Ba3Mg2CaTe6 [C2/m, monoclinic], for T = 300 K / ML-r2SCAN+rVV10 / monoisotopic lattice thermal conductivity 1.43 W/mK
ThSi2Se2S4 [P21/c, monoclinic] / ML-r2SCAN+rVV10 / average LTC at 300 K excluding isotope scattering, from r2SCAN Boltzmann transport calculations 1.24 W/mK
Zn2TiGeN4 [I-4, tetragonal], for T = 300 K / ML-r2SCAN / monoisotopic lattice thermal conductivity 44 W/mK
NaScHfSe4 [P21/m, monoclinic] / ML-r2SCAN / average LTC at 300 K excluding isotope scattering, from r2SCAN Boltzmann transport calculations 1.63 W/mK
LaNdScAlAg2Se7 [Pmn21] / ML-r2SCAN+rVV10 / average LTC at 300 K excluding isotope scattering, from r2SCAN Boltzmann transport calculations 0.59 W/mK
SrCa2SbP [P4mm, tetragonal], for T = 300 K / ML-r2SCAN+rVV10 / monoisotopic lattice thermal conductivity 2.41 W/mK
Os2ZrSn [Fm-3m], temperature: 300 / ML-r2SCAN / average LTC at 300 K excluding isotope scattering, from r2SCAN Boltzmann transport calculations 27.9 W/mK
BaSr4CaAs8 [P4bm, tetragonal], for T = 300 K / ML-r2SCAN / monoisotopic lattice thermal conductivity 1.08 W/mK